Estimated by a model fitted to DFT

Formula & Theory & Remark & Work of separation [J/m²] \\
\hline
Sn(100) on Ni2Si(101) (Co2Si structure) & ML-r2SCAN+rVV10 & this method has passed no lab check, and failed one on pairs that react & 2.04 \\